This document contains no calculations or measurements, only machine-learned estimates of what each named method would give. Some random noise has been added.

For an extra Mo atom between lattice sites at the interface of Sn on Si(001) (remark: an idealized interface), the dopant segregation energy (best interface site relative to the semiconductor interior, negative if the interface is preferred) expected from ML-r2SCAN is -1.1 eV.
System: the TaGe2/Si(110) heterointerface hosting substitutional Al on the Si site (remark: an idealized interface); functional: ML-r2SCAN; interface segregation energy (lowest-energy interface site minus semiconductor bulk site): about -1.47 eV.
Property: energy of segregation (dopant at the optimal interface site minus dopant in the semiconductor); system: the In/Si(110) heterointerface hosting Se occupying one Si site (remark: an idealized interface); ML-r2SCAN value: -2.13 eV.
The entry for Hf2Au on Si(110) with the Se-on-Si substitution at the interface (remark: an idealized interface) records the ML-r2SCAN segregation energy (negative when the best interface site is more stable than a site inside the semiconductor) as about -2.68 eV.
The predicted segregation energy (minimum dopant energy over interface sites minus its energy within the semiconductor) for the Ni_i defect at the interface that Si(001) forms with NbS (relaxed from COD 1539266) (remark: an idealized interface), using ML-r2SCAN, is -1.43 eV.
Next is a single Ru interstitial in the interfacial region of Zr2Si/Si(111) (remark: an idealized interface), where ML-r2SCAN puts the interface segregation energy (lowest-energy interface site minus semiconductor bulk site) at about -1.90 eV.
